Predictions of a model fitted to DFT for possibly hypothetical materials (not calculations)

ML-r2SCAN gives Sc8TiAl6Ag (Pmmm, #47) a Fermi-surface rms average of vF of 2.8 ×10⁵ m/s.

ML-r2SCAN gives CaV6Sn4 (R-3m, #166) a Fermi-surface rms average of vF of 2.4 ×10⁵ m/s.

ML-r2SCAN predicts that W4Rh3Ir2 (C2/m, #12) has a Fermi-surface rms average of vF of 4.6 ×10⁵ m/s.

ML-r2SCAN+rVV10 predicts that Ca6CoTe2 (P-62m) has a Fermi-surface rms average of vF of 2.5 ×10⁵ m/s.

ML-r2SCAN gives terbium disulfide (P4/nmm, #129) a Fermi-surface rms average of vF of 13 ×10⁵ m/s.

ML-r2SCAN gives Mg4Cu3 (Immm, #71) a Fermi-surface rms average of vF of 10 ×10⁵ m/s.

ML-r2SCAN predicts that MgAg3Ge (P21/c, #14) has a Fermi-surface rms average of vF of 7.5 ×10⁵ m/s.

ML-r2SCAN gives Ca6Nb6Al7B4 (P4/mnc) a Fermi-surface rms average of vF of 2.6 ×10⁵ m/s.

ML-r2SCAN predicts that EuCa3C (Pm-3m, #221) has a Fermi-surface rms average of vF of 2.6 ×10⁵ m/s.

ML-r2SCAN gives BiRhF (Pmn21, #31) a Fermi-surface rms average of vF of 4.2 ×10⁵ m/s.

ML-r2SCAN+rVV10 gives CoMn5Se12 (C2/m) a Fermi-surface rms average of vF of 3.4 ×10⁵ m/s.

ML-r2SCAN gives Mg2Zr6Al3Zn6Cu (Pmmm, #47) a Fermi-surface rms average of vF of 3.3 ×10⁵ m/s.